Estimated by a model fitted to DFT

* cubic GaAs, N on the As site next to P replacing a Ga atom: estimated HSE06 binding energy (positive if they attract) (N_As(0) + P_Ga(+1) → N_As–P_Ga(+1)) 0.3 eV
* monoclinic ZrO2, interstitial Mn next to interstitial Na: ML-HSE06 fixed-charge binding energy (q = +1) 0.16 eV
* theta-Al2O3, Te on O's site next to a vacancy of Al: surrogate HSE06 (remark: shallow levels aren't counted) ε(+1/0) above the valence band maximum 2.23 eV
* polar orthorhombic HfO2, B on Hf's site next to F on O's site: ML-estimated HSE06 binding energy (positive if they attract) (B_Hf(-2) + F_O(-1) → B_Hf–F_O(-3)) 1.2 eV